amorphous Se46Hf31Zr23 oxide by ML-r2SCAN+rVV10 (remark: a learned potential made the glass) → ΔEf -2.5 eV atom⁻¹
a-Ge0.55Lu0.35W0.1O1.93 by ML-r2SCAN+rVV10 (remark: a learned potential made the glass) → ΔEf -2.4 eV atom⁻¹
amorphous C69H31 at 1.914 g/cm³ by ML-r2SCAN+rVV10 (remark: a learned potential made the glass) → ΔEf 0.2 eV atom⁻¹
amorphous Ge28Sb15Se49Te8 by ML-r2SCAN+rVV10 (remark: a learned potential made the glass) → ΔEf -0.1 eV atom⁻¹
amorphous B44Si37Al19 oxide by ML-r2SCAN+rVV10 (remark: a learned potential made the glass) → ΔEf -2.8 eV atom⁻¹
amorphous silicon aluminum oxynitride (Si0.7Al0.3O0.537N0.876) by ML-r2SCAN+rVV10 (remark: a learned potential made the glass) → ΔEf -1.8 eV atom⁻¹
a-Ge0.38Cu0.32S0.3 by ML-r2SCAN+rVV10 (remark: a learned potential made the glass) → ΔEf -0.1 eV atom⁻¹
Co0.49Mg0.49W0.02 metallic glass by ML-r2SCAN (remark: a learned potential made the glass) → ΔEf 0.1 eV atom⁻¹
amorphous silicon yttrium aluminum oxynitride (Si0.63Y0.25Al0.12O1.125N0.46) by ML-r2SCAN+rVV10 (remark: a learned potential made the glass) → ΔEf -2.6 eV atom⁻¹
a-N0.59W0.27B0.14 by ML-r2SCAN (remark: a learned potential made the glass) → ΔEf -0.5 eV atom⁻¹
a-Ta0.78Al0.14Si0.08O2.32 by ML-r2SCAN+rVV10 (remark: a learned potential made the glass) → ΔEf -3.0 eV atom⁻¹
a-Zr0.58N0.24H0.18 (2.498 g/cm3) by ML-r2SCAN+rVV10 (remark: a learned potential made the glass) → ΔEf -0.9 eV atom⁻¹
amorphous Ni66Si34 oxide by ML-r2SCAN+rVV10 (remark: a learned potential made the glass) → ΔEf -2.2 eV atom⁻¹
a-Si0.48La0.46Zn0.06O1.71 by ML-r2SCAN+rVV10 (remark: a learned potential made the glass) → ΔEf -3.4 eV atom⁻¹
a-Te0.57Sb0.28In0.15 by ML-r2SCAN+rVV10 (remark: a learned potential made the glass) → ΔEf -0.1 eV atom⁻¹
a-Zn0.38Ga0.37Si0.19In0.06O1.41 by ML-r2SCAN+rVV10 (remark: a learned potential made the glass) → ΔEf -2.1 eV atom⁻¹